# Neural-network predictions for possibly hypothetical materials

SmPdPt in P-62m, (11-21) surface / an ML model of the study of adsorption in HSE06 (starting from r2SCAN's structures) / E_ads of OH (HSE06): -1.26 eV
Ba2InGaO5 in Cmc21, interstitial H / ML-DD-RSH-CAM (remark: further charges may be stable) / (+/0) charge transition level above the VBM: 4.71 eV